Estimates for ideal, clean interfaces

{"formula": "monoclinic Ta2Se3(10-1)/antifluorite diiridium phosphide (111) interface", "xc": "ML-r2SCAN+rVV10", "ideal work of separation (W_sep) [J/m²]": 1.2}
{"formula": "Pm-3n Cr3Si(111) on P63/mmc Zr(0001)", "xc": "ML-r2SCAN+rVV10", "ideal work of separation (W_sep) [J/m²]": 5}
{"formula": "orthorhombic disilicon dinitride oxide (100)/cubic potassium selenide (110) interface", "xc": "ML-r2SCAN+rVV10", "ideal work of separation (W_sep) [J/m²]": 1.3}
{"formula": "R-3m Sb2Te2Se(0001) on F-43m BP(111)B", "xc": "ML-r2SCAN+rVV10", "ideal work of separation (W_sep) [J/m²]": 0.4}
{"formula": "AuCu3-type TmIn3(110)/cubic Nb3Pt(110) interface", "xc": "ML-r2SCAN+rVV10", "ideal work of separation (W_sep) [J/m²]": 3.2}
{"formula": "Fd-3m Pd13Te3(111) on Pm-3m YbHg(111)", "xc": "ML-r2SCAN+rVV10", "ideal work of separation (W_sep) [J/m²]": 3.2}
{"formula": "Im-3m Ta(110) on Cmcm CaAg(010)", "xc": "ML-r2SCAN+rVV10", "ideal work of separation (W_sep) [J/m²]": 2}
{"formula": "trigonal silicon ditelluride (10-10)/γ′-Cu3Al(001) interface", "xc": "ML-r2SCAN+rVV10", "ideal work of separation (W_sep) [J/m²]": 1.1}
{"formula": "hexagonal Ru7B3(10-10)/orthorhombic V6Si5(010) interface", "xc": "ML-r2SCAN+rVV10", "ideal work of separation (W_sep) [J/m²]": 5.6}
{"formula": "gallium selenide (0001) (P6_3/mmc)/orthorhombic scandium(III) selenide (001) interface", "xc": "ML-r2SCAN+rVV10", "ideal work of separation (W_sep) [J/m²]": 0.3}
{"formula": "Au(001) on Al-ended V2AlC(0001) (211 MAX structure)", "xc": "ML-r2SCAN+rVV10", "remark": "this method has passed no lab check, and failed one on pairs that react", "separation work [J/m²]": 3.2}
{"formula": "monoclinic titanium monoxide (201)/cubic gallium arsenide (110) interface", "xc": "ML-r2SCAN+rVV10", "remark": "this method failed a lab check: work of separation", "ideal work of separation (W_sep) [J/m²]": 1.6}
{"formula": "tetragonal tin(110)/cubic gallium arsenide (110) interface", "xc": "ML-r2SCAN+rVV10", "remark": "this method failed a lab check: work of separation", "ideal work of separation (W_sep) [J/m²]": 0.8}
{"formula": "cubic MgPd(111)/antifluorite sodium oxide (111) interface", "xc": "ML-r2SCAN+rVV10", "remark": "this method failed a lab check: work of separation", "ideal work of separation (W_sep) [J/m²]": 1}
{"formula": "tetragonal NbPd3(101)/cubic indium arsenide (110) interface", "xc": "ML-r2SCAN+rVV10", "remark": "this method failed a lab check: work of separation", "ideal work of separation (W_sep) [J/m²]": 2.5}
{"formula": "titanium dioxide (100) (P4_2/mnm)/orthorhombic lead chloride (100) interface", "xc": "ML-r2SCAN+rVV10", "ideal work of separation (W_sep) [J/m²]": 0.5}
{"formula": "tetragonal manganese aluminum (001)/ZrSi2-type hafnium digermanide (010) interface", "xc": "ML-r2SCAN+rVV10", "ideal work of separation (W_sep) [J/m²]": 3.3}
{"formula": "hexagonal Zr5Al3C(10-10)/cubic rubidium selenide (110) interface", "xc": "ML-r2SCAN+rVV10", "remark": "this method failed a lab check: work of separation", "ideal work of separation (W_sep) [J/m²]": 1}
{"formula": "Pm-3n Mo3Si(111) on I4/mmm WSi2(110)", "xc": "ML-r2SCAN+rVV10", "ideal work of separation (W_sep) [J/m²]": 4.3}
{"formula": "Pm-3m SmRh(110) on Ama2 Sr2SnS4(100)", "xc": "ML-r2SCAN+rVV10", "remark": "this method failed a lab check: work of separation", "ideal work of separation (W_sep) [J/m²]": 1.4}
{"formula": "δ-NbN(100)/tetragonal silver hexafluorotantalate (001) interface", "xc": "ML-r2SCAN+rVV10", "remark": "this method failed a lab check: work of separation", "ideal work of separation (W_sep) [J/m²]": 0.8}
{"formula": "cubic carbon(111)/hexagonal zinc sulfide (0001)B interface", "xc": "ML-r2SCAN+rVV10", "ideal work of separation (W_sep) [J/m²]": 2.3}
{"formula": "hexagonal BaAg5(10-10)/rhombohedral lithium niobate (11-20) interface", "xc": "ML-r2SCAN+rVV10", "remark": "this method failed a lab check: work of separation", "ideal work of separation (W_sep) [J/m²]": 1.1}
{"formula": "hexagonal zirconium diboride (10-11)/fcc platinum(111) interface", "xc": "ML-r2SCAN+rVV10", "ideal work of separation (W_sep) [J/m²]": 4.6}
{"formula": "Pnma Ca2GeO4(010) on P21/m HfSe3(001)", "xc": "ML-r2SCAN+rVV10", "ideal work of separation (W_sep) [J/m²]": 0.3}
{"formula": "hexagonal zinc(0001)/L12 NbRh3(111) interface", "xc": "ML-r2SCAN+rVV10", "ideal work of separation (W_sep) [J/m²]": 3.2}
{"formula": "cubic ScPt3(111)/rhombohedral sodium bismuthate (0001) interface", "xc": "ML-r2SCAN+rVV10", "remark": "this method failed a lab check: work of separation", "ideal work of separation (W_sep) [J/m²]": 3.5}
{"formula": "fluorite-type nickel disilicide (110)/tetragonal molybdenum disilicide (001) interface", "xc": "ML-r2SCAN+rVV10", "ideal work of separation (W_sep) [J/m²]": 2.3}
{"formula": "titanium aluminide (101)/TaN-terminated tantalum nitride (0001) (ε-TaN structure) stack", "xc": "ML-r2SCAN+rVV10", "remark": "this method has passed no lab check, and failed one on pairs that react", "separation work [J/m²]": 3.4}
{"formula": "cubic hafnium dodecaboride (100)/L12 VIr3(110) interface", "xc": "ML-r2SCAN+rVV10", "ideal work of separation (W_sep) [J/m²]": 5.4}
{"formula": "tetragonal tungsten disilicide (110)/hexagonal Hf5Ge3(10-11) interface", "xc": "ML-r2SCAN+rVV10", "ideal work of separation (W_sep) [J/m²]": 3.5}
{"formula": "L12 VRh3(111)/cubic CoGa(111) interface", "xc": "ML-r2SCAN+rVV10", "ideal work of separation (W_sep) [J/m²]": 4.4}